Estimates from a network trained on simulations for known or invented materials (not first-principles results):

Nb$_3$Pt$_2$Au (#12) was studied in ML-DFT-r2SCAN, where its predicted bandgap equals 0.00 eV. Within ML-DFT-r2SCAN, the (11-2) surface of Zr6Co2N (P21/c) is found to have a surface energy γ of 1.90 J/m². The (101) surface of CaHf(AsO$_4$)$_2$ (#119) was studied in ML-DFT-r2SCAN, where its surface energy γ equals 1.02 J/m². Within ML-DFT-r2SCAN, Sc$_2$Pt$_3$ (#139) is found to have a ħω_p of 5.00 eV. Interstitial H in Ca3Ga4O9 (Cmm2) was studied in an ML model of the study of a defect (r2SCAN, against HSE06's band edges) (remark: further charges may be stable), where its E$_{form}$ (mid-gap Fermi level, growth conditions favoring the defect) equals 0.04 eV. Nb$_4$N$_5$ deposited on 6H-SiC(000$\bar{1}$) was studied in ML-DFT-r2SCAN, where its interface energy per unit area equals 0.81 J/m². Cs$_2$ZrBr$_5$F (#107) was studied in ML-r2SCAN+rVV10, where its electron band mass equals 2.15 m₀. Within ML-r2SCAN+rVV10 and HSE06, CaN (#12) is found to have a total (electronic + ionic) dielectric constant of 12.5. Within ML-r2SCAN+rVV10, PdC$_2$F$_2$ (#10) is found to have an effective mass of a hole (m*$_h$) of 1.68 m₀. Within ML-r2SCAN+rVV10, C$_8$H$_{10}$O$_8$P$_2$U (#14) is found to have an effective mass of a hole (m*$_h$) of 6.1 m₀. Within ML-DFT-r2SCAN, Sm$_2$HfO$_5$ (#63) is found to have an incompressibility of 145 GPa. Within ML-DFT-r2SCAN, K7SrY2B15O30 (R32) is found to have an electron band mass of 0.64 m₀. TbN(100) (Fm$\bar{3}$m) grown on Si(100) (Fd$\bar{3}$m) was studied in ML-r2SCAN+rVV10 with HSE06 band edges (remark: 4f levels left out), where its E$_v$(TbN) - E$_v$(Si) equals -0.51 eV. Within ML-DFT-r2SCAN, Sr$_5$Hf$_2$SnSb$_2$Pt$_{12}$ (#12) is found to have a predicted bandgap of 0.00 eV. The (010) surface of Rb$_4$Te$_2$HCl$_{13}$ (#1) (from the bulk band edges) was studied in ML-r2SCAN+rVV10, where its ionisation energy equals 6.54 eV. HfNb$_5$SiSb$_4$ (#140) was studied in ML-r2SCAN+rVV10, where its predicted bandgap equals 0.00 eV. Within ML-r2SCAN+rVV10, AgAs$_3$ (#166) is found to have a predicted bandgap of 0.00 eV. Within ML-DFT-r2SCAN, amorphous SiO2/HfO2 with an oxide layer of 75% Ga and 25% Zr (remark: a learned potential made the glass; this method failed a lab check; the HfO2 is largely crystalline) is found to have a ΔV$_{th}$ of 0.078 V. In$_{34}$AlLu$_{33}$O (#1) was studied in ML-DFT-r2SCAN, where its predicted bandgap equals 0.00 eV. LiI·H$_2$O (#51) was studied in ML-DFT-r2SCAN, where its total (electronic + ionic) dielectric constant equals 8.3. Within ML-DFT-r2SCAN, Ti and Ir on each other's sites in Ti2Al10Ir3Rh9 (P312) (charge: 0) is found to have an energy cost of swapping two nearby atoms of 1.12 eV. Within ML-DFT-r2SCAN, FePd5Zn6 (P42/mnm) is found to have a ΔH$_f$ of -0.44 eV/atom. Mg$_4$Zn$_5$Se$_8$S (#36) was studied in ML-r2SCAN+rVV10, where its electron band mass equals 0.191 m₀. Within ML-r2SCAN with HSE06 band edges, TiN deposited on 4H-SiC(000$\bar{1}$) (remark: this method failed a lab check) is found to have a Schottky barrier height for electrons of 0.93 eV. ScGa3 on SiGe(110) was studied in ML-r2SCAN with HSE06 band edges (remark: this method failed a lab check), where its Schottky barrier height for electrons equals 0.60 eV. the interface of GaSb with In$_{0.625}$Al$_{0.3125}$Ga$_{0.0625}$As$_{0.5}$P$_{0.5}$ (substrate: In$_{0.625}$Al$_{0.375}$As(001)) was studied in ML-HSE06 + spin-orbit coupling (remark: this method failed a lab check), where its E$_v$(GaSb) - E$_v$(In$_{0.625}$Al$_{0.3125}$Ga$_{0.0625}$As$_{0.5}$P$_{0.5}$) equals 1.09 eV. La$_4$YMg$_5$ (#123) was studied in ML-DFT-r2SCAN, where its ΔH$_f$ equals -0.11 eV/atom. Within ML-r2SCAN+rVV10, AuCd$_3$ (#187) is found to have an incompressibility of 82 GPa. Ba$_6$Ga$_2$Ag$_3$Sb$_6$As$_2$ (#12) was studied in ML-r2SCAN+rVV10, where its incompressibility equals 43.6 GPa. The (101) surface of Be$_8$AlGe$_7$As$_{16}$ (#82) was studied in ML-DFT-r2SCAN, where its surface energy γ equals 0.94 J/m². A hydrogen interstitial in TiSn$_7$O$_{16}$ (#71) was studied in ML-r2SCAN with HSE06 band edges (remark: further charges may be stable), where its (+/0) CTL above the VBM equals 3.02 eV. CrCoRu (#11) was studied in ML-DFT-r2SCAN, where its elastic shear modulus equals 105 GPa.